compound & symmetry & system & method & formation energy of a pair of neighbouring anti-site defects [eV] \\
\hline
cubic Nb$_3$Al & No. 223 & Al_Nb + Nb_Al antisite pair, charge: 0 & ML-DFT-r2SCAN & -0.07 \\
hexagonal MoSn$_2$ & No. 180 & Mo_Sn + Sn_Mo antisite pair, charge: 0 & ML-DFT-r2SCAN & 2.92 \\
ordered TcSe1.5S0.5 & P-6m2 & S–Se exchange defect, charge: 0 & ML-r2SCAN+rVV10 & -0.11 \\
FeAu7 & Fm-3m & Au and Fe on each other's sites, charge: 0 & ML-DFT-r2SCAN & -0.07 \\
orthorhombic CoOs & No. 51 & Co_Os + Os_Co antisite pair, charge: 0 & ML-DFT-r2SCAN & 0.02 \\
Ge2Sc2S5 & Pna21 & Ge and Sc on each other's sites, charge: 0 & ML-DFT-r2SCAN & 1.15 \\
hexagonal MgPdTi & No. 189 & Ti_Mg + Mg_Ti antisite pair, charge: 0 & ML-DFT-r2SCAN & 0.45 \\
Ti3Mn & Pmmn & Mn and Ti on each other's sites, charge: 0 & ML-DFT-r2SCAN & 0.52 \\
La2Co & Pnma & Co and La on each other's sites, charge: 0 & ML-DFT-r2SCAN & 3.28 \\
orthorhombic ScCdN$_2$ & No. 62 & Cd_Sc + Sc_Cd antisite pair, charge: 0 & ML-DFT-r2SCAN & 0.85 \\
orthorhombic Ba$_4$La$_2$Ni$_6$O$_{13}$ & No. 69 & Ba_La + La_Ba antisite pair, charge: 0 & ML-DFT-r2SCAN & 0.97 \\
orthorhombic ordered Mg$_{0.4375}$Zn$_{0.4375}$Cd$_{0.0625}$Hg$_{0.0625}$Te & No. 57 & Mg_Zn + Zn_Mg antisite pair, charge: 0 & ML-r2SCAN+rVV10 & -0.10 \\
hexagonal Nb$_5$Ge$_3$B & No. 193 & B_Ge + Ge_B antisite pair, charge: 0 & ML-DFT-r2SCAN & 2.85 \\
tetragonal LaW$_2$Pt$_2$ & No. 123 & W_Pt + Pt_W antisite pair, charge: 0 & ML-DFT-r2SCAN & 1.92 \\
tetragonal Ir$_2$FeGa & No. 139 & Fe_Ir + Ir_Fe antisite pair, charge: 0 & ML-DFT-r2SCAN & 0.64 \\
La5Rh2Sn4 & Pbam & Sn and Rh on each other's sites, charge: 0 & ML-DFT-r2SCAN & 1.35 \\
monoclinic TaAsNCl$_7$ & No. 14 & Cl_N + N_Cl antisite pair, charge: 0 & ML-r2SCAN+rVV10 & 2.97 \\
IrVO5 & C2/c & Ir and V on each other's sites, charge: 0 & ML-DFT-r2SCAN & 1.80 \\
monoclinic Ag$_3$BiCd$_2$O$_6$ & No. 12 & Ag_Cd + Cd_Ag antisite pair, charge: 0 & ML-DFT-r2SCAN & 1.49 \\
monoclinic Sr$_2$Bi$_2$O$_2$S$_3$ & No. 12 & Bi_Sr + Sr_Bi antisite pair, charge: 0 & ML-DFT-r2SCAN & 0.64 \\
monoclinic ordered LiSrSb$_{0.75}$As$_{0.25}$ & No. 6 & Sb_Sr + Sr_Sb antisite pair, charge: 0 & ML-DFT-r2SCAN & 5.36 \\
SrVGe4Mo3 & Cmcm & Mo and Ge on each other's sites, charge: 0 & ML-DFT-r2SCAN & 2.62 \\
cubic ReGe & No. 198 & Re_Ge + Ge_Re antisite pair, charge: 0 & ML-DFT-r2SCAN & 2.47 \\
cubic ordered In$_{0.75}$Ga$_{1.25}$O$_3$ & No. 230 & Ga_In + In_Ga antisite pair, charge: 0 & ML-DFT-r2SCAN & 1.68 \\